Machine-learning estimates, not calculations

With surrogate r2SCAN+rVV10, we obtain for an Ag(001) coating on Ti-terminated Ti5Si3(10−11) (remark: this method has passed no lab check, and failed one on pairs that react) a work of separation of 2.67 J/m².
With surrogate r2SCAN+rVV10, we obtain for a cubic TaIr3(110)/orthorhombic Sb2Se3(101) junction (remark: this method failed a lab check: work of separation) a work of separation of 2.78 J/m².